{"formula": "monolayer PtSe2 on Sn(101)", "xc": "ML-r²SCAN+rVV10", "work of separation without relaxation [J m-2]": 0.48}